# Machine-learning estimates for real and hypothetical materials (not first-principles results)

According to ML-r²SCAN and r²SCAN+rVV10, Ag$_2$CdBr$_4$ (I$\bar{4}$2m) has an electronic contribution to the dielectric constant of 3.75.

At the ML-r²SCAN+U level, In$_{11}$TiW$_{12}$O$_{48}$ (P1) shows a formation energy from the elements of -2.07 eV/atom.

At the ML-r²SCAN+rVV10 level, Ca$_6$Y$_2$Ir$_6$Au$_3$S$_{20}$ (P1) shows a bulk elastic modulus of 76 GPa.

According to ML-r²SCAN+rVV10 with HSE06 band edges, a LiF(100) [Fm$\bar{3}$m]/BaGeF$_6$(11$\bar{2}$0) [R$\bar{3}$m] heterostructure has a valence-band edge of the film above that of the substrate of 0.62 eV.

At the ML-r²SCAN level, amorphous indium bismuth oxide (Bi/(In+Bi) = 0.2) (remark: a learned potential made the glass) shows a static relative permittivity of 18.8.

According to ML-r²SCAN+U, Zn$_2$TlWO$_4$ (P6$_3$22) has an effective mass (holes) of 1.33 m0.

According to ML-GW (G0W0@r²SCAN), BNbO4 (Cmc21) has a predicted energy gap of 4.69 eV.

At the ML-HSE06 level, Ba$_3$MgN$_2$F$_2$ (Cm) shows an electronic contribution to the dielectric constant of 4.39.

At the ML-r²SCAN level, an InPt gate electrode on a-Al$_2$O$_3$ (remark: a learned potential made the glass; this method failed a lab check) shows a gate electrode EWF of 4.26 eV.

At the ML-r²SCAN level, FeRu$_3$Si$_4$ (R$\bar{3}$m) shows an ω$_p$ of 4.80 eV.

At the ML-r²SCAN+rVV10 level, monolayer ZrS$_3$ contacted by Cd(0001) shows an unrelaxed work of adhesion of 0.46 J m⁻².

At the ML-r²SCAN+rVV10 with HSE06 band edges level, a substitutional P impurity at the As site in K$_3$AlAs$_2$ (P$\bar{1}$) (at the allowed chemical potentials that minimize its formation energy) (remark: further charges may be stable) shows a formation energy with the Fermi level at midgap of -0.07 eV.